Estimates for ideal, clean interfaces

Task: estimate the ML-predicted r2SCAN+rVV10 result for I41/amd Sn(110) on P63/mmc MnTe(10-12) (remark: this method failed a lab check: work of separation).
Answer: work of separation W_sep 0.8 J m-2